Compound	Method	Remark	Estimated optical band gap E_g from the Tauc plot [eV]
amorphous Si61Nb24Al15 oxide	ML-r2SCAN with HSE06's shift	a learned potential made the glass; this method failed a lab check	4.70
a-B24.8Al13.3Si6.2O27.8N27.8	ML-r2SCAN with HSE06's shift	a learned potential made the glass; this method failed a lab check	4.90
amorphous gallium-germanium-antimony (59 at.% Ga, 4 at.% Ge and 37 at.% Sb)	ML-r2SCAN with HSE06's shift	a learned potential made the glass; this method failed a lab check	0.47
amorphous Hf62Al20Zr12Si6 oxide	ML-r2SCAN with HSE06's shift	a learned potential made the glass; this method failed a lab check	5.49
amorphous germanium-antimony-selenium-sulfur (12 at.% Ge, 33 at.% Sb, 7 at.% Se and 48 at.% S)	ML-r2SCAN with HSE06's shift	a learned potential made the glass; this method failed a lab check	1.43
amorphous Cu64Ga36 oxide	ML-r2SCAN with HSE06's shift	a learned potential made the glass; this method failed a lab check	3.14
a-La31.6Hf6.5Si2.6Al2.6O31.2N25.5	ML-r2SCAN with HSE06's shift	a learned potential made the glass; this method failed a lab check	3.04
a-B25.4Si10.4Sr2.7O61.5	ML-r2SCAN with HSE06's shift	a learned potential made the glass; this method failed a lab check	7.49
amorphous arsenic-antimony-sulfur (13 at.% As, 51 at.% Sb and 36 at.% S)	ML-r2SCAN with HSE06's shift	a learned potential made the glass; this method failed a lab check	0.63
amorphous Ge0.73B0.27O1.865	ML-r2SCAN with HSE06's shift	a learned potential made the glass; this method failed a lab check	5.38
a-Si26.6Zr8.9O51.6N12.9	ML-r2SCAN with HSE06's shift	a learned potential made the glass; this method failed a lab check	4.42
amorphous Sb14In7Cr5Se74	ML-r2SCAN with HSE06's shift	a learned potential made the glass; this method failed a lab check	1.22